Learned estimates of DFT results (not calculations)

rhombohedral cesium calcium magnesium arsenide (Cs₂CaMgAs₂) (No. 166)
functional: ML-r²SCAN + SOC
valence-band spin-splitting energy: 0.00 meV

HfRhZn (Cmcm)
functional: ML-DFT-r2SCAN
longitudinal sound velocity vL: 4.70 km s⁻¹

monoclinic Cs₁₄Ir₂WI₆O₁₀ (No. 9)
functional: ML-DFT-HSE06
predicted band gap including spin-orbit coupling: 2.46 eV

tetragonal La₂₂Y₂MnRe₃B₃ (No. 123)
functional: ML-DFT-r2SCAN
B/G ratio: 1.83

triclinic intermetallic Ca₂Mg₂In₂Pt (No. 2)
functional: ML-DFT-r2SCAN
cohesive energy Ec including the spin-orbit interaction: 3.03 eV/atom

orthorhombic GaS₆F₅ (No. 63)
functional: ML-r²SCAN and r²SCAN+rVV10
linear birefringence: 0.444

triclinic GeRuS (No. 2)
functional: ML-DFT-r2SCAN
c-axis hole mass mh,c: 0.88 m_0

triclinic Mn₃AlSb₂(AsO₄)₆ (No. 1)
functional: ML-DFT-HSE06
predicted minimum direct energy gap: 2.06 eV

K4Rb2PbBr8 (P2/c)
functional: ML-r²SCAN+rVV10
hole DOS mass mdh: 7.1 m_0

rhombohedral cesium rubidium calcium chloride (Cs₁₂Rb₁₈Ca₅Cl₄₀) (No. 148)
functional: ML-r²SCAN and r²SCAN+rVV10
sub-gap reflectivity R: 0.0475

tetragonal SiAs₄S₈ (No. 82)
functional: ML-DFT-HSE06
predicted minimum direct energy gap: 2.74 eV

hexagonal potassium chromium selenide (KCr₃Se₃) (No. 176)
functional: ML-r²SCAN shifted to the HSE06 gap
refractive index at 589 nm (E ⊥ c): 2.59

dihafnium silicide (001)/lead telluride (100) contact
functional: ML-r²SCAN+rVV10 with HSE06 band edges
remark: this method failed a lab check
hole injection barrier: 0.60 eV

tetragonal intermetallic Sc₄PdAg₃ (No. 123)
functional: ML-DFT-r2SCAN
fraction of daylight transmitted by a 10-nm-thick film: 55.9 %

orthorhombic Mn₂SnGeN₄ (No. 31)
functional: ML-DFT-HSE06
electronic dipole polarizability: 15.7 Å³ per formula unit

Al3CrTe6 (R-3m)
functional: ML-r²SCAN+rVV10
absolute value of the spin polarization at EF: 47.0 %

tetragonal Si₂ZrMnN (No. 123)
functional: ML-DFT-r2SCAN
absorptive part of the interband relative permittivity at 0.75 eV: 33.6

monoclinic magnesium titanium manganese sulfide (MgTi₂Mn₃S₈) (No. 4)
functional: ML-r²SCAN+rVV10
energy of the lowest non-ferromagnetic order relative to the ferromagnetic state: -50 meV per magnetic atom

Pd5Ag2Si3 (Cm)
functional: ML-DFT-r2SCAN
bulk modulus under hydrostatic loading: 146 GPa

monoclinic gallium aluminum phosphide (GaAl₂P₃) (No. 6)
functional: ML-DFT-HSE06
sub-gap reflectivity R: 0.221

orthorhombic titanium tantalum nitride (Ti₂TaN₂) (No. 36)
functional: ML-DFT-r2SCAN
absorptive part of the interband relative permittivity at 2 eV: 22.2

DyZrPb (P4/nmm)
functional: ML-DFT-r2SCAN
absorptive part of the interband relative permittivity at 1.5 eV: 18.6

cubic Ba₂GeO₃ (No. 198)
functional: ML-DFT-r2SCAN
ionic dielectric constant ε_ion: 10.2

rhombohedral Mn₅P₂S₄ (No. 166)
functional: ML-r²SCAN+rVV10
total DOS at the Fermi energy calculated with SOC: 0.307 per eV per atom